Output of a DFT surrogate for known or invented materials

With ML-r²SCAN, we obtain for La7Fe2Zn2 (space group Cmmm) a unscreened plasma energy of free electrons of 2.3 eV.
Calculations on hexagonal SrZrAu (space group P63/mmc) with ML-r²SCAN yield a unscreened plasma energy of free electrons of 3.1 eV.
With ML-r²SCAN+rVV10, we obtain for rhombohedral Ir3InSb8 (space group R-3) a unscreened plasma energy of free electrons of 2.1 eV.
With ML-r²SCAN+rVV10, we obtain for orthorhombic NaZnSb2 (space group Pmmn) a unscreened plasma energy of free electrons of 3.9 eV.
With ML-r²SCAN, we obtain for Sr2Ru2Si2C (space group C2/m) a unscreened plasma energy of free electrons of 3.3 eV.
With ML-r²SCAN, we obtain for cubic Ca3Pt4Cd8 (space group Fm-3m) a unscreened plasma energy of free electrons of 3.7 eV.
With ML-r²SCAN, we obtain for Ba2ScErO6 (space group Fm-3m) a unscreened plasma energy of free electrons of 2.3 eV.
With ML-r²SCAN, we obtain for tetragonal HfPd4Zn3 (space group I4/mmm) a unscreened plasma energy of free electrons of 4.1 eV.
With ML-r²SCAN+rVV10, we obtain for YZrC (space group P4/nmm) a unscreened plasma energy of free electrons of 3.2 eV.
Calculations on orthorhombic In2Ir3Zn3 (space group Amm2) with ML-r²SCAN yield a unscreened plasma energy of free electrons of 4.5 eV.
Calculations on Ti2TaNi5 (space group Pbam) with ML-r²SCAN yield a unscreened plasma energy of free electrons of 2.8 eV.
With ML-r²SCAN, we obtain for trigonal ScMgPt2Ga2 (space group P-3m1) a unscreened plasma energy of free electrons of 6.2 eV.
Calculations on Fe2PdSe2S2 (space group Fd-3m) with ML-r²SCAN yield a unscreened plasma energy of free electrons of 2.2 eV.
With ML-r²SCAN, we obtain for cubic Rh7S (space group Fm-3m) a unscreened plasma energy of free electrons of 6.4 eV.
Calculations on tetragonal TiRhCu2 (space group P4/mmm) with ML-r²SCAN yield a unscreened plasma energy of free electrons of 4.3 eV.
Calculations on Sr2Si10Sn6PtPb (space group P2/m) with ML-r²SCAN yield a unscreened plasma energy of free electrons of 2.1 eV.
With ML-r²SCAN, we obtain for tetragonal Al4Pt (space group I4/m) a unscreened plasma energy of free electrons of 6.1 eV.
With ML-r²SCAN, we obtain for V6CrGa (space group R-3m) a unscreened plasma energy of free electrons of 3.0 eV.
With ML-r²SCAN, we obtain for tetragonal BaCaIr2N2 (space group P-4m2) a unscreened plasma energy of free electrons of 5.4 eV.
With ML-r²SCAN, we obtain for rhombohedral TiHf3Zr4N8 (space group R-3m) a unscreened plasma energy of free electrons of 7.3 eV.
With ML-r²SCAN, we obtain for rhombohedral Mg12InGa6 (space group R-3) a unscreened plasma energy of free electrons of 5.2 eV.
With ML-r²SCAN, we obtain for orthorhombic GeGa5 (space group Cmcm) a unscreened plasma energy of free electrons of 7.8 eV.
Calculations on orthorhombic Y3SiSe2 (space group Immm) with ML-r²SCAN+rVV10 yield a unscreened plasma energy of free electrons of 4.0 eV.
Calculations on trigonal Ni2SbSe3 (space group P-3m1) with ML-r²SCAN+rVV10 yield a unscreened plasma energy of free electrons of 3.7 eV.
With ML-r²SCAN, we obtain for orthorhombic LaIrAuAl5 (space group Imm2) a unscreened plasma energy of free electrons of 4.6 eV.
Calculations on rhombohedral ZrTiAs (space group R3m) with ML-r²SCAN yield a unscreened plasma energy of free electrons of 2.7 eV.
Calculations on orthorhombic BaRhIn2 (space group Cmcm) with ML-r²SCAN yield a unscreened plasma energy of free electrons of 3.8 eV.
With ML-r²SCAN, we obtain for hexagonal La10Sn3Sb3 (space group P-62m) a unscreened plasma energy of free electrons of 1.8 eV.
Calculations on tetragonal SnIn3Bi (space group I4mm) with ML-r²SCAN+rVV10 yield a unscreened plasma energy of free electrons of 6.3 eV.
Calculations on rhombohedral Gd8CTe4S3 (space group R-3m) with ML-r²SCAN yield a unscreened plasma energy of free electrons of 1.9 eV.
Calculations on tetragonal La5Sc3 (space group P4/mmm) with ML-r²SCAN yield a unscreened plasma energy of free electrons of 3.4 eV.
Calculations on rhombohedral Cu2USnTe4 (space group R3m) with ML-r²SCAN yield a unscreened plasma energy of free electrons of 1.4 eV.